A machine-learned model estimated all of the following values to approximate the stated functional; they are not calculations or measurements. Some random noise has been added.

Q: What is the surrogate HSE06 pair binding energy (energy of the isolated neutral defects minus that of the neutral pair) for Pt at an interstitial site and interstitial Pd in adjacent positions in the silicon lattice? A: about 1.1 eV.
For a layer of Cu(111) on a substrate of lithium niobate-type LiTaO3(10-10) with B at a dose of 6.4e14 cm^-2 sandwiched between them (remark: this method failed a lab check: a work of adhesion's change between two substrates), we find the surrogate r2SCAN+rVV10 relaxed separation work (lower of the values for leaving the impurity on the film or on the substrate) to be 1.39 J/m2.
Note that the surrogate r2SCAN+rVV10 relaxed film-substrate work of separation for fluorite-type CaF2(110) coated with TiN(001), with Cr at an areal density of 12.1 nm^-2 at the boundary (remark: this method failed a lab check: a work of adhesion's change between two substrates) is 1.37 J/m2.
System: the complex formed when an extra B atom between lattice sites joins a dopant-vacancy complex of composition In3V in Si; functional: surrogate HSE06; sequential binding energy (energy with which the preformed neutral cluster holds one further neutral interstitial): 3.4 eV.
We report the surrogate r2SCAN+rVV10 relaxed interfacial work of separation for Pt(111)/Li2O(111) (antifluorite structure) with 2/3 ML of B between film and substrate (remark: this method failed a lab check: a work of adhesion's change between two substrates) as about 1.99 J/m².
Going by surrogate r2SCAN+rVV10, the relaxed work of adhesion for an overlayer of Au(001) on Fe2P-type Pd2Si(0001) with Cl at a dose of 9.2e14 cm^-2 at the buried interface (remark: this method has passed no lab check, and failed one on pairs that react) should be 0.6 J/m2.
Q: What is the surrogate r2SCAN+rVV10 relaxed work of separation (impurity left on the energetically preferred surface) for the Bi(0001)/TaN(10-10) (tungsten carbide structure) junction incorporating 8.9 Si atoms per square nanometre (remark: this method has passed no lab check, and failed one on pairs that react)? A: 0.8 J/m2.
Evaluating the interface segregation energy for an interstitial Mo atom at the interface that Si(110) forms with PdSi (remark: an idealized interface) with surrogate r2SCAN gives -1.4 eV.
For the Ir(111)/Pt-ended delafossite-type PtCoO2(0001) boundary decorated with 12.5 atoms of O per square nanometre (remark: this method has passed no lab check, and failed one on pairs that react), the surrogate r2SCAN+rVV10 relaxed interfacial work of separation is about 3.36 J/m².
If surrogate HSE06 is used for the nearest-neighbour configuration of the Sc_Ge substitutional defect and the vanadium interstitial in SiGe (remark: all defects neutral), the resulting defect-defect binding energy is 1.88 eV.
Within the surrogate HSE06 approximation, the defect-pair binding energy for the 1NN complex of Sb occupying one Se site with the S adatom in monolayer WSe2 (remark: all defects neutral) takes the value about 1.0 eV.
With exchange and correlation described by surrogate r2SCAN, the interface segregation energy (referenced to the dopant inside the semiconductor, negative if the best interface site attracts it) for one Sb atom in place of a host Si atom where YGa6 meets Si(111) (remark: an idealized interface) is -1.3 eV.
The value we adopt for the surrogate r2SCAN relaxed interfacial work of separation of the Pt(001)/α-cristobalite-type SiO2(111) junction incorporating 3.8e14 atoms/cm² of S (remark: not checked against measurements) is 0.2 J/m2.
Applied to a vacancy decorated with three Sn on adjacent substitutional sites in germanium after capturing a single F interstitial, surrogate HSE06 gives the interstitial detachment energy (cost of moving the added interstitial far from the cluster, all species neutral) as 1.7 eV.
